ML estimates for materials that may not exist (not first-principles results)

ML-DFT-r2SCAN run on La8Mg2Al13Cu6 (space group P4/m) finished: volume-normalised absorption cross-section of a small spherical particle in water over 400–700 nm = 15 μm²/μm³